Estimated by a model fitted to DFT

cubic iridium (100) deposited on monoclinic Pd7Se2 (10-1)
functional: surrogate r²SCAN+rVV10
work of separation W_sep: 3.94 J m-2

Im-3m Mo(100) on I4/mcm CoSn2(110)
functional: surrogate r²SCAN+rVV10
work of separation W_sep: 3.77 J m-2

Fd-3m MgCu2(110) on P6/mmm YSi2(10-10)
functional: surrogate r²SCAN+rVV10
work of separation W_sep: 2.75 J m-2

cubic niobium nitride (100) deposited on gallium selenide (0001) (P6_3/mmc)
functional: surrogate r²SCAN+rVV10
remark: this method failed a lab check: work of separation
work of separation W_sep: 0.78 J m-2

cubic TiW (100) [bcc (100)] deposited on rutile-type iridium oxide (101)
functional: surrogate r²SCAN+rVV10
work of separation W_sep: 5.33 J m-2

P21/m Pt6Si5(001) on F-43m CdS(110)
functional: surrogate r²SCAN+rVV10
remark: this method failed a lab check: work of separation
work of separation W_sep: 1.06 J m-2

cubic cesium tellurium chloride (100) deposited on trigonal Rb2PtC2 (10-10)
functional: surrogate r²SCAN+rVV10
work of separation W_sep: 0.3 J m-2

orthorhombic ruthenium diboride (110) deposited on tetragonal Cr5B3 (101)
functional: surrogate r²SCAN+rVV10
work of separation W_sep: 4.65 J m-2

orthorhombic iridium monosilicide (101) deposited on hexagonal hafnium (0001)
functional: surrogate r²SCAN+rVV10
work of separation W_sep: 4.59 J m-2

Pnma Ru4Si3(001) on Pm-3m ZrIr3(100)
functional: surrogate r²SCAN+rVV10
work of separation W_sep: 4.67 J m-2

cubic gallium antimonide (100) deposited on P-AuBr (001)
functional: surrogate r²SCAN+rVV10
work of separation W_sep: 0.36 J m-2

hexagonal niobium diboride (0001) deposited on monoclinic vanadium pentoxide (001)
functional: surrogate r²SCAN+rVV10
remark: this method failed a lab check: work of separation
work of separation W_sep: 3.63 J m-2

P63/mmc RhTe(10-10) on C2/c Li3TaO4(001)
functional: surrogate r²SCAN+rVV10
remark: this method failed a lab check: work of separation
work of separation W_sep: 0.33 J m-2

Pa-3 CuS2(110) on F-43m GaAs(110)
functional: surrogate r²SCAN+rVV10
remark: this method failed a lab check: work of separation
work of separation W_sep: 0.87 J m-2

rhombohedral bismuth (0001) deposited on D03 LaMg3 (111)
functional: surrogate r²SCAN+rVV10
work of separation W_sep: 1.52 J m-2

orthorhombic Pd7Se4 (010) deposited on orthorhombic iridium monosilicide (011)
functional: surrogate r²SCAN+rVV10
work of separation W_sep: 2.59 J m-2

P42/mnm MoO2(001) on P63/mmc Ti2InN(0001)
functional: surrogate r²SCAN+rVV10
work of separation W_sep: 4.03 J m-2

orthorhombic scandium digermanide (001) deposited on trigonal tantalum hemicarbide (01-11)
functional: surrogate r²SCAN+rVV10
work of separation W_sep: 2.74 J m-2

L12 VRh3 (100) deposited on body-centered cubic radium (110)
functional: surrogate r²SCAN+rVV10
work of separation W_sep: 2.24 J m-2

tetragonal PdHg (101) deposited on tetragonal InGaAs2 (001) [zincblende (100)]
functional: surrogate r²SCAN+rVV10
remark: this method failed a lab check: work of separation
work of separation W_sep: 1.21 J m-2

Pnma Pt2Ge3(201) on P6/mmm MgB2(10-10)
functional: surrogate r²SCAN+rVV10
work of separation W_sep: 2.57 J m-2

hexagonal Ti3Se4 (10-10) deposited on cubic bismuth orthosilicate (100)
functional: surrogate r²SCAN+rVV10
remark: this method failed a lab check: work of separation
work of separation W_sep: 1.6 J m-2

face-centered cubic platinum (100) deposited on hexagonal copper(II) sulfide (0001)
functional: surrogate r²SCAN+rVV10
work of separation W_sep: 2.63 J m-2

tetragonal Hf5Te4 (110) deposited on cubic SrPd2 (100)
functional: surrogate r²SCAN+rVV10
work of separation W_sep: 1.62 J m-2

cubic SnF3 (100) deposited on B1 magnesium oxide (100)
functional: surrogate r²SCAN+rVV10
work of separation W_sep: 0.47 J m-2

hexagonal molybdenum ditelluride (0001) deposited on orthorhombic calcium hydride (001)
functional: surrogate r²SCAN+rVV10
work of separation W_sep: 0.38 J m-2

cubic dititanium carbide (100) deposited on rhombohedral diyttrium carbide (0001)
functional: surrogate r²SCAN+rVV10
work of separation W_sep: 2.33 J m-2

C2/m MgV2O6(001) on F-43m SiGe(110)
functional: surrogate r²SCAN+rVV10
work of separation W_sep: 0.76 J m-2

full-Heusler Co2FeAl (111) deposited on hexagonal tantalum disilicide (10-11)
functional: surrogate r²SCAN+rVV10
work of separation W_sep: 4.87 J m-2

α-Al (100) deposited on hexagonal tantalum disilicide (10-10)
functional: surrogate r²SCAN+rVV10
work of separation W_sep: 2.67 J m-2

body-centered cubic vanadium (110) deposited on cubic silver oxide (100)
functional: surrogate r²SCAN+rVV10
remark: this method failed a lab check: work of separation
work of separation W_sep: 5.56 J m-2

P-4m2 InGaSb2(100) [zincblende (110)] on Fddd SrN6(001)
functional: surrogate r²SCAN+rVV10
work of separation W_sep: 0.33 J m-2